Machine-learning estimates for known or invented materials (not simulated directly).

formula; space group; case; functional; remark; result
Sb2SnTe4; R-3m; -; ML-r2SCAN; -; ion-clamped dielectric constant (r²SCAN) 31.7
Cd14SiTe16; I-42m; -; ML-r2SCAN and r2SCAN+rVV10; -; high-frequency dielectric constant 7.74
strontium monoxide (SrO); P63/mmc; (21-30) surface; ML-r2SCAN; -; surface energy 0.92 J/m²
hexagonal Mg (10-11)/rhombohedral Al4C3 (0001); -; -; ML-r2SCAN+rVV10; this method failed a lab check; work of separation W_sep 0.77 J/m²
ZrHTe; P-6m2; -; ML-r2SCAN+rVV10; -; shear elastic modulus 55 GPa
Hg4Cd4TeS7; Cm; (010) surface, from the bulk band edges; ML-r2SCAN; -; ionization energy 5.72 eV
In0.1875Ga0.8125P0.625Sb0.375–InxAl1−xAs (x = 0.6875) heterointerface (substrate: Ge(110)); -; -; ML-HSE06 with spin–orbit coupling; this method failed a lab check; electron barrier from In0.1875Ga0.8125P0.625Sb0.375 into In0.6875Al0.3125As -0.36 eV
CuPd (110) on top of MgWO4 (−111); -; -; ML-r2SCAN+rVV10; this method failed a lab check; work of separation W_sep 0.87 J/m²
face-centered cubic Ag (111) on orthorhombic LaFeO3 (110), lattice match 3; -; -; ML-r2SCAN+rVV10 with HSE06 band edges; this method failed a lab check; φBn 1.31 eV
Cu3IrY2; R-3m; -; ML-r2SCAN; -; shear elastic modulus 40.8 GPa
BaBeTe2; I-42d; -; ML-HSEsol; -; static k value 13.0
KHSi2O5; Pnma; -; ML-r2SCAN+U and PBEsol+U; -; static k value 5.71